At the ML-DFT (r2SCAN) level, Ca2AuSn (P4/mmm) shows a predicted band gap of 0.00 eV.